Calculated results with some random noise added

We ran approximate r2SCAN on Co migration by the interstitial mechanism in SiC (space group P63mc) (4H, charge 0, unpaired electrons: 1) and found that its barrier to migration along the (0 0 1) plane is 2.47 eV.